Rough figures, taken from calculations and perturbed at random

approximate HSE06 predicts that Ca on Hf's site next to W on Hf's site in monoclinic HfO2 (P21/c) has a (-/2-) CTL above the VBM of 3.4 eV.